Neural-network predictions for known or invented materials.

ML-r²SCAN shifted to the HSE06 gap gives monoclinic La2O2(SO4) (C2/c, #15) a predicted absorption onset energy minus bandgap of 0.129 eV.